Estimates, from a fitted model

For each compound: ML-estimated bandgap [eV]; ML-estimated electronic permittivity; ML-estimated ΔH_f [eV/atom]
Li0.2Na0.8ErSe2: 2.99, 5.4, -1.89
La₀.₃₈Y₀.₆₂H₃: 2.29, 7.5, -0.62
LiAl(WO4)2: 4.14, 4.24, -2.52
Sr4.25Ba0.75V3ClO12: 3.72, 3.37, -3.04
Al₂SnGeS₆: 2.25, 6.2, -0.85
TlYTe₂: 1.03, 9.1, -1.18
Zn₀.₂Cd₀.₈GeAs₂ [I-42d]: 0.71, 13.3, -0.14
Mo₀.₅₂W₀.₄₈S₂: 2.01, 11.7, -0.95